| crystal | space group | theory | plasmonic quality −ε1/ε2 at 633 nm |
|---|---|---|---|
| ZrScNb4W2 | P21/m | ML-r2SCAN meta-GGA | 0.21 |